| Formula | Space group | Case | Method | Remark | Result |
|---|---|---|---|---|---|
| interface between RuGa and BeTe(110) | - | - | ML-r2SCAN with HSE06 band edges | this method failed a lab check | electron injection barrier 1.9 eV |
| AlZn$_4$ | P2$_1$3 | - | ML-r2SCAN | - | estimated VBM–CBM gap 0.0 eV |
| Sc$_9$Co$_3$O$_2$ | P$\bar{3}$m1 | Co_Sc + Sc_Co antisite pair, charge: 0 | ML-r2SCAN | - | defect formation energy E$_{form}$ of a closely spaced antisite pair 2.5 eV |
| amorphous gallium-silicon-selenium (21 at.% Ga, 11 at.% Si and 68 at.% Se) | - | - | ML-HSE06 | a learned potential made the glass | estimated bandgap without tail states 2.3 eV |